{"formula": "TiN(001) on LiGaO2(100) (β-NaFeO2 structure)", "xc": "ML-r2SCAN+rVV10 with HSE06 band edges", "φ_Bn [eV]": 1.07}
{"formula": "Mo(110) bonded to LiYF4(101)", "xc": "ML-r2SCAN+rVV10 with HSE06 band edges", "φ_Bn [eV]": 3.72}
{"formula": "CuAu(101) bonded to diamond-structured C(111)", "xc": "ML-r2SCAN+rVV10 with HSE06 band edges", "φ_Bn [eV]": 3.83}
{"formula": "Ba(110) bonded to CaO(001)", "xc": "ML-r2SCAN+rVV10 with HSE06 band edges", "φ_Bn [eV]": 1.36}
{"formula": "Cd(0001) bonded to baddeleyite-structured HfO2(111)", "xc": "ML-r2SCAN+rVV10 with HSE06 band edges", "φ_Bn [eV]": 1.39}
{"formula": "Al(001) on YTaO4(−111) (M′-fergusonite structure)", "xc": "ML-r2SCAN+rVV10 with HSE06 band edges", "φ_Bn [eV]": 1.17}
{"formula": "RuAl(110) bonded to InTaO4(010)", "xc": "ML-r2SCAN+rVV10 with HSE06 band edges", "φ_Bn [eV]": 1.58}
{"formula": "Mo(110) on NaTaO3(120) (orthorhombic perovskite structure)", "xc": "ML-r2SCAN+rVV10 with HSE06 band edges", "φ_Bn [eV]": 0.08}